# ML estimates for materials that may not exist (not first-principles results)

compound	space group	functional	remark	result
LiBe4SbO7	P6_3mc, no. 186	ML-DFT-HSE06	-	birefringence Δn 0.006
Al2CuSn	I4mm, no. 107	ML-DFT-r2SCAN	-	largest local spin moment inside an integration sphere 0.33 μB
ZnScTa	P4/nmm, no. 129	ML-DFT-r2SCAN	-	width of the hyperbolic frequency range 0.000 eV
ZnCO3	Pnma, no. 62	ML-r²SCAN shifted to the HSE06 gap	-	optical absorption edge at 10 μm⁻¹ (direct transitions only) 7.18 eV
Mn3Ni2	P4/mmm	ML-DFT-r2SCAN	-	C11 211 GPa
Ni(001) on YAlO3(010) (orthorhombic perovskite structure)	-	ML-r²SCAN+rVV10	this method failed a lab check	work of adhesion (lesser of the work of separation and twice the metal surface energy) 2.43 J/m^2
PtSe2O5	C2/c, no. 15	ML-r²SCAN+rVV10 and r²SCAN	-	integrated molar absorption coefficient of the strongest IR band 1211 km/mol
Co3Be5	Cmmm, no. 65	ML-DFT-r2SCAN	-	magnitude of the spin polarization at the Fermi level 0.7 %
W3Pt3Co	Pm	ML-DFT-r2SCAN	-	shear wave velocity 2.51 km/s
Sc4TeN3	P6_3/mmc, no. 194	ML-DFT-r2SCAN	-	minimum plasma frequency 0.78 eV
VCrRh3	Imm2, no. 44	ML-DFT-r2SCAN	-	magnetic moment 0.000 μB per atom
CsUO2(AsO3)3	R-3c, no. 167	ML-DFT-r2SCAN	-	ionic contribution to the dielectric constant 3.91
ordered Zr0.75Ti0.25O2	I-42m, no. 121	ML-r²SCAN, of the electrons alone, at long wavelengths	-	index of refraction (n) 2.28
DySi3As15Se28O2	P21	ML-r²SCAN+rVV10	4f levels left out	estimated min. direct gap 1.49 eV
Sc3Hf2TaTe6	C2/m, no. 12	ML-DFT-r2SCAN	-	real part ε_1 of the complex permittivity for 633 nm light 2.9
Mg8Rh2Ag	Cmmm, no. 65	ML-DFT-r2SCAN	-	Debye temperature θ_D 314 K